Estimates, from a fitted model

Columns: ML-estimated static dielectric constant ε_s; ML-estimated thermal conductivity [W/(cm K)]; ML-estimated formation enthalpy [eV/atom]
RbSe: 6.3, 0.0084, -1.1
monoclinic In₀.₀₆Mg₀.₉₄O₈Ta₂Zr (P2/c): 21.5, 0.0296, -3.3
FeAlPrNa₄O₆: 11.7, 0.0175, -2.4
GaNa₃As₂: 13.7, 0.0167, -0.54
La₃BMoO₉: 16.1, 0.0177, -3.2
orthorhombic CrBr₀.₈₅Cl₀.₁₅O (Pmmn): 7.6, 0.068, -1.8
CoGa₂F₉: 6.3, 0.0366, -2.7
Zn₀.₄Fe₀.₆O: 15.1, 0.0450, -1.6
NiMgP₂O₇: 7.3, 0.0418, -2.5
CrKP₄O₁₂: 5.5, 0.0274, -2.5
MnNa₂O₃: 10.2, 0.0311, -1.9
Ag₄Te₅O₁₇: 11.6, 0.0348, -0.9
Mn₁₀Ca₆HO₂₇: 14.9, 0.0388, -2.4
ZrMgLa₂O₆: 25.9, 0.0355, -3.7
LaNdO3: 28.7, 0.0218, -3.7
Sr4PrLa3O10: 25.8, 0.0103, -3.4